crystal	functional	remark	valence offset (film less substrate) [eV]
ScNiBi(110) on top of TiS3(001)	ML-r²SCAN+rVV10 with HSE06 band edges	-	0.76
Ge2Sb2Te5(0001) on top of Pb3O4(110)	ML-r²SCAN+rVV10 with HSE06 band edges	-	1.03
tetragonal BaTiO3(110) on top of MgB7(001)	ML-r²SCAN+rVV10 with HSE06 band edges	-	-2.49
P4/nmm BiOF(001) on Pnma Ba3GeO(010)	ML-r²SCAN+rVV10 with HSE06 band edges	-	-3.99
CuInS2(110) on top of Te(10-10)	ML-r²SCAN+rVV10 with HSE06 band edges	-	-0.59
Sr2Ta2O7(010) on top of La2Hf2O7(110)	ML-r²SCAN+rVV10 with HSE06 band edges	-	-0.63
Ia-3 Y2O3(110) on Pm-3m BaSnO3(110), fit 2	ML-r²SCAN+rVV10 with HSE06 band edges	-	0.49
Ag2ZnSiS4(010) on top of SrF2(110)	ML-r²SCAN+rVV10 with HSE06 band edges	-	3.62
trigonal La2O3(0001) on top of KBiS2(10-11)	ML-r²SCAN+rVV10 with HSE06 band edges	-	-1.09
Pr2O2S(01-11) on top of Hf2N2S(0001)	ML-r²SCAN+rVV10 with HSE06 band edges	4f levels left out	-1.14
RuAs2(101) on top of SiO2(100) (P41212)	ML-r²SCAN+rVV10 with HSE06 band edges	-	3.41
cubic CuI(110) on top of TbNiSb(110)	ML-r²SCAN+rVV10 with HSE06 band edges	4f levels left out	-1.09